formula; space group; functional; fraction of daylight transmitted by a 10-nm-thick film [%]
LaCu7Te2Rh7; Imm2; ML-DFT-r2SCAN; 22.1
Sn5Zn4Ga; P4/mmm; ML-DFT-r2SCAN; 12.6